To the reader: each result here is what a machine-learned model estimates the named functional would give, not a calculation or measurement. Some random noise has been added.

Note on Ge containing the Ti_i defect attached to a cluster of four Se substituted next to a vacancy (remark: all defects neutral): stepwise interstitial binding energy with ML-estimated HSE06 is 1.6 eV.
For silicon containing the Au_i defect attached to a dopant-vacancy complex of composition C4V, the attachment energy (one extra neutral interstitial joining a neutral cluster, positive if bound) at the ML-estimated HSE06 level of theory is about 4.0 eV.
Going by ML-estimated r2SCAN, the work of adhesion (energy per area to part the interface into relaxed surfaces, leaving the impurity where the energy is lower) for an interface holding 13.1 atoms of B per square nanometre between Cr(110) and rhombohedral oxyfluoride-type YOF(0001) (remark: not checked against measurements) should be about 0.2 J/m².
Within ML-estimated r2SCAN, the interfacial work of separation (both surfaces relaxed, impurity retained by the one that binds it more strongly) for a layer of Pb(111) on a substrate of X1 oxyorthosilicate-type La2SiO5(100) with 9.5 atoms/nm² of P sandwiched between them (remark: not checked against measurements) comes to 0.70 J/m².
Next is Na(110)/SrF2(111) (fluorite structure) with Cr at 0.50 monolayer coverage between film and substrate (remark: this method failed a lab check: a work of adhesion's change between two substrates), where ML-estimated r2SCAN+rVV10 puts the work of separation (relaxed, with the impurity staying on whichever surface gives the lower energy) at 0.50 J/m².
As for Cu(001) in contact with pseudobrookite-type Ta3N5(110) across an interface containing 1.3e15 atoms/cm² of S (remark: this method failed its lab check), the work of separation with ML-estimated r2SCAN+rVV10 comes out at 0.6 J/m².
The ML-estimated r2SCAN data give the relaxed separation work for Os(0001) on fluorite-type CaF2(111) with a sheet density of 5.6e14 Si atoms per cm² between them (remark: not checked against measurements) as 0.06 J/m2.
